# Properties predicted by machine learning for materials that may not exist

With ML-r²SCAN, we obtain for LaZrAs (P4/nmm) a formation energy from the elements of -1.13 eV/atom. Calculations on tetragonal WO$_3$(001) with an α-CaF$_2$(110) overlayer with ML-r2SCAN+rVV10 with HSE06 band edges yield a valence-band offset (CaF$_2$ minus WO$_3$) of -0.26 eV. Calculations on a C self-interstitial in C$_3$HO$_6$Tb (Pnma) (growth conditions giving the lowest defect formation energy) with ML-r2SCAN with HSE06 band edges (remark: further charges may be stable) yield a defect formation energy E^f for a mid-gap Fermi level of 4.27 eV. With ML-r²SCAN, we obtain for Ag$_2$BeCdBr$_4$(110) (I$\bar{4}$2m) a VBM depth below vacuum of 5.98 eV. Calculations on amorphous Ge$_{26}$As$_{60}$Te$_{14}$ with ML-r²SCAN (remark: a learned potential made the glass) yield a static k value of 19.7. Calculations on orthorhombic CaZrO$_3$(010) contacted by face-centered cubic Pt(110) with ML-r2SCAN+rVV10 with HSE06 band edges (remark: this method failed a lab check) yield an n-SBH of 2.89 eV. Calculations on Pbcm PbO(100) on Pm-3m BaSnO3(100) with ML-r2SCAN+rVV10 (remark: this method failed a lab check) yield an interfacial work of separation of 0.64 J/m². With ML-r²SCAN, we obtain for LaGa(PO4)2 (P-3) an electronic part of the relative permittivity (ε$_{el}$) of 3.14. Calculations on KAgNdNbO$_5$ (Cm) with ML-HSE yield an electronic part of the relative permittivity (ε$_{el}$) of 3.81. With ML-r²SCAN, we obtain for cubic perovskite praseodymium orthoaluminate(211) (remark: 4f levels left out) a VBM depth below vacuum of 6.58 eV. With ML-r²SCAN, we obtain for the (011) surface of CsMnO3 (P-1) a surface energy of 0.19 J/m². With an ML model of the study of adsorption in HSE06+D4 (starting from r2SCAN's structures), we obtain for Fe$_{11}$Mn$_5$(110) (P4/mmm) a H adsorption energy (HSE06+D4) of -0.97 eV. Calculations on FeRhO$_3$ (R3m) with ML-r2SCAN+U yield a conduction-band effective mass of 6.6 m₀. Calculations on C12H13N3O6 (P-3m1) with ML-r2SCAN+rVV10 yield a valence-band hole effective mass of 8.5 m₀. With ML-r²SCAN, we obtain for Sc4Mn2FeCoO12 (R3m) a conduction-band effective mass of 3.2 m₀. With ML-RPBE, we obtain for the (001) surface of Cu3Se2 (P-421m) an OH adsorption energy (RPBE) of 1.07 eV. With ML-r²SCAN, we obtain for Cr in dilute solid solution in fcc copper a solution energy referenced to the solute's elemental chemical potential of 0.62 eV. Calculations on Mg10Zn15Te8Se5S12 (Cc) with ML-r²SCAN yield a valence-band hole effective mass of 0.86 m₀. Calculations on YHf$_3$N$_3$ (I4$_1$32) with ML-r²SCAN yield a bare plasma frequency ω$_{pl}$ of 2.72 eV. Calculations on monolayer Sb$_2$Te$_3$ on a Td-MoTe$_2$ electrode with ML-r2SCAN+rVV10 yield an unrelaxed W$_{sep}$ of 0.27 J/m². Calculations on GdZn$_2$GeBO$_6$(01$\bar{1}$) (P1) with ML-r²SCAN yield a surface energy of 0.66 J/m². Calculations on orthorhombic antiperovskite Ba$_3$GeO(010)/L12 Ni$_3$Si(111) with ML-r2SCAN+rVV10 (remark: this method failed a lab check) yield an interfacial work of separation of 1.58 J/m². With ML-r2SCAN+rVV10 with HSE06 band edges, we obtain for monoclinic InGa$_3$N$_4$(010) [wurtzite (11-20)] with a trigonal La$_2$O$_3$(01$\bar{1}$1) overlayer a valence-band offset (La$_2$O$_3$ minus InGa$_3$N$_4$) of -1.46 eV. Calculations on Rh(001) on In2O3(11−20) (corundum structure) with ML-r2SCAN+rVV10 (remark: this method failed a lab check) yield an interfacial work of separation of 2.14 J/m². With ML-r²SCAN, we obtain for CuMo3PbW3O20 (P3) a bulk modulus of 48.7 GPa. With ML-HSE, we obtain for amorphous Si$_{0.66}$Mg$_{0.34}$O$_{1.228}$N$_{0.288}$ (remark: a learned potential made the glass) an estimated bandgap energy with band tails included of 4.54 eV. With ML-r2SCAN+rVV10, we obtain for Pb4Te2SeS (P2/m) a valence-band hole effective mass of 0.133 m₀. With ML-r2SCAN+rVV10, we obtain for amorphous 65.6SnO$_2$–15.1TiO$_2$–7.5Ta$_2$O$_5$–11.8BaO (mol%) (remark: a learned potential made the glass) a Young's modulus of 105 GPa. With ML-r2SCAN+rVV10 with HSE06 band edges, we obtain for monolayer BiOCl on a V(110) electrode (remark: this method failed a lab check) an n-SBH of -0.06 eV. With ML-r²SCAN, we obtain for Sc3Si2NiAgRh3 (P4/mmm) a bare plasma frequency ω$_{pl}$ of 3.47 eV. Calculations on PrNb$_3$O$_9$(10$\bar{1}$) (P2$_1$/m) (from the bulk band edges) with ML-r²SCAN (remark: 4f levels left out) yield a VBM depth below vacuum of 6.52 eV. With ML-r²SCAN, we obtain for the Sb_Y–Y_Sb double antisite in YSbO$_4$ (C2/c) (charge: 0) a formation energy of a pair of neighbouring anti-site defects of 2.22 eV.